Approximate values from a learned model:

ML-r2SCAN + SOC predicts that RbCrSe2O8 (R-3) has a conduction spin splitting coefficient α of 0.0000 eV Å.
ML-r2SCAN + SOC predicts that BaAs2Se3O (Pnn2) has a conduction spin splitting coefficient α of 0.1239 eV Å.
ML-r2SCAN + SOC gives Al2Pa3LuBa6O18 (Cm) a conduction spin splitting coefficient α of 0.1200 eV Å.
ML-r2SCAN + SOC gives C24H20N2O12 (P-1) a conduction spin splitting coefficient α of 0.0000 eV Å.
ML-r2SCAN + SOC gives Rb2CaZr2Te5Se2 (P3) a conduction spin splitting coefficient α of 0.1646 eV Å.
ML-r2SCAN + SOC gives Sb2OF8 (P2/c) a conduction spin splitting coefficient α of 0.0000 eV Å.
ML-r2SCAN + SOC gives Ag2BaSiO4 (I-42m) a conduction spin splitting coefficient α of 0.0504 eV Å.
ML-r2SCAN + SOC gives LaHF2 (P6_3/mmc) a conduction spin splitting coefficient α of 0.0000 eV Å.
ML-r2SCAN + SOC predicts that Ga2Al4O8(O2) (Pnnm) has a conduction spin splitting coefficient α of 0.0000 eV Å.
ML-r2SCAN + SOC gives H3SbCl2F6 (C2/m) a conduction spin splitting coefficient α of 0.0000 eV Å.
ML-r2SCAN + SOC predicts that MgRbBr3 (P6_3/mmc) has a conduction spin splitting coefficient α of 0.0000 eV Å.
ML-r2SCAN + SOC gives SnPd2Se3F2 (Pnma) a conduction spin splitting coefficient α of 0.0000 eV Å.